Rough figures, taken from calculations and perturbed at random.

Modelling a substitutional Zn impurity (Ge or Si site) at the Si0.5Ge0.5-on-Si(001) interface (1.69×10¹⁴/cm²) (remark: the alloy is an ordered stand-in) with approximate HSE06, one finds that the energy relative to the main interface site (in place of Si, in the second atomic layer of Si0.5Ge0.5) is about -0.02 eV.
Estimated metastable transition level above valence band (+1/0) for an O–F defect pair (O_i–F_O) in hexagonal lanthanum oxide (P-3m1) (remark: the host may rearrange around F_O–O_i(+1); the host may rearrange around F_O–O_i(0)) (approximate HSE06): 2.30 eV.
The short answer is that the approximate r2SCAN+rVV10 with HSE06 band edges electron barrier from the lower sheet into the upper for ZrSe2 on Mo0.25W0.75Te2 (remark: unreliable, as it has next to no gap) is about -1.38 eV.
For interstitial lithium at the interface of Si0.75Ge0.25 grown on (110)-oriented silicon (1.19×10¹⁴/cm²) (remark: the alloy is an ordered stand-in), approximate HSE06 gives the segregation energy (from the interior of Si0.75Ge0.25) as 0.00 eV.
Approximate HSE06 | interstitial chlorine at the interface of silicon grown on (001)-oriented Si0.75Ge0.25 (1.66×10¹⁴/cm²) (remark: the alloy is an ordered stand-in) | energy relative to the main interface site (as an interstitial, in the interface) | 0.00 eV
If you need the hole barrier for 1L-HfS2 on a 1T-TaS2 electrode (remark: this method failed a lab check: a barrier's change between two contacts, against spectra), approximate r2SCAN+rVV10 with HSE06 band edges gives 2.13 eV.
